crystal  symmetry  theory  result
palladium gallium germanide (Pd5Ga2Ge)  Pbam  ML-r²SCAN  ε2 at 1.5 eV excluding the intraband (Drude) term 21.0
Co5Te5Se3S2  Pmm2  ML-r2SCAN+rVV10  elastic stiffness constant C12 52 GPa
Cr-Mn-Al compound Cr6MnAl  P4/mmm  ML-r²SCAN  magnitude of the spin polarization at the Fermi level 19.2 %
C11H12P4  P-1  ML-r2SCAN+rVV10  n-type DOS effective mass 4.3 m_e